Learned estimates of DFT results for materials that may not exist (not first-principles results)

When BaRhAuGa2 [P4/nmm] is calculated with ML-r2SCAN, the volume-normalized absorption cross section of a small nanosphere in water (700–1350 nm) is 5.01 μm²/μm³.
When ZnMg2Ta2O8 [C2/c] is calculated with ML-r2SCAN+U, the atomic volume is 11.2 Å^3/atom.
When Sn$_3$Mg$_3$N [Fd-3m, No. 227] is calculated with ML-r2SCAN, the Poisson coefficient is 0.358.
When TiVSi$_4$ [C222$_1$, No. 20] is calculated with ML-r2SCAN, the luminous transmittance T$_{lum}$ for a 10 nm thin film is 22.2 %.
When GaSiAsO$_6$ [P-31c, No. 163] is calculated with ML-r2SCAN, the B/G ratio is 1.61.
When GaPt$_3$Y$_2$Si$_4$ [P-4m2, No. 115] is calculated with ML-r2SCAN, the A^U is 0.43.
When La$_2$AsN [P2/c, No. 13] is calculated with ML-r2SCAN+rVV10, the atomic volume is 25.0 Å^3/atom.
We ran ML-r2SCAN+rVV10 on PtSe [Pmmn] and found that its DOS(E$_F$) is 0.158 per eV per atom.
We ran ML-r2SCAN on Ag₄US₁₁C₃ [Cc, no. 9] and found that its predicted minimum direct band gap with spin-orbit coupling is 0.80 eV.
We ran ML-r2SCAN and r2SCAN+rVV10 on Ra$_3$SbN [P6$_3$/mmc, No. 194] and found that its electronic dipole polarizability is 30.6 Å³ per formula unit.
When O$_5$Ir$_8$B$_8$ [I4/mmm, No. 139] is calculated with ML-r2SCAN+rVV10, the atomic volume is 11.1 Å^3/atom.
We ran ML-r2SCAN on ordered SrZnSn$_{0.5}$Si$_{0.5}$ [P-6m2, No. 187] and found that its DOS(E$_F$) is 0.170 per eV per atom.